crystal & space group & theory & static dielectric constant \\
\hline
trigonal RbNa$_{2}$BN$_{2}$ & P-3, No. 147 & ML-DFT-r2SCAN & 7.6 \\